Estimates, from a fitted model

Columns: ML-estimated band gap [electron volts]; ML-estimated Debye temperature [K]; ML-estimated volume per atom [Å³ per atom]; ML-estimated enthalpy of formation [eV/atom]; ML-estimated highest phonon frequency [cm^-1]
Br₂Mo₂O | 1.82, 180, 22, -1.0, 737
Ag₀.₆K₁.₄NbCuS₄ | 2.27, 210, 25, -1.0, 443
La₂Ga₀.₃₃SbS₄.₆Te₀.₄ | 1.67, 250, 25, -1.6, 365
Cccm Al4Ca2Ir5O18 | 0.84, 430, 11.1, -2.1, 821
Bi₁.₉Cr₀.₁Te₃ | 0.15, 160, 33, -0.17, 146
OSbSrY | 1.52, 270, 24, -2.3, 415
BiCo₂O₆V | 1.88, 340, 12.7, -1.7, 862
Cu₁.₈₉₁₄Ag₀.₀₃₈₆Zn₀.₉₈Si₁.₀₃Se₄ | 2.25, 270, 21, -0.52, 421